# Predictions of a model fitted to DFT

| compound | theory | Gibbs free energy of grain boundary segregation [eV] |
|---|---|---|
| Se solute in Ni at 800 K | ML-r²SCAN | -0.88 |
| Bi solute in Ru at 500 K | ML-r²SCAN | -1.06 |
| Bi in Mo at 800 K | ML-r²SCAN | -1.61 |
| Se in Ir at 650 K | ML-r²SCAN | -1.39 |
| Re solute in Mo at 450 K | ML-r²SCAN | -0.35 |
| O solute in Rh at 600 K | ML-r²SCAN | -1.18 |
| O solute in Ag at 400 K | ML-r²SCAN | -0.42 |
| In in Rh at 550 K | ML-r²SCAN | -0.54 |
| K solute in Pd at 400 K | ML-r²SCAN | -1.03 |
| O solute in W at 800 K | ML-r²SCAN | -3.13 |
| K in Ta at 600 K | ML-r²SCAN | -1.77 |
| Ti in Ru at 850 K | ML-r²SCAN | -0.28 |
| Ca in Ta at 800 K | ML-r²SCAN | -1.16 |
| Br solute in Ni at 550 K | ML-r²SCAN | -1.27 |
| Sr solute in Pt at 550 K | ML-r²SCAN | -1.52 |
| Sr solute in Ru at 650 K | ML-r²SCAN | -1.67 |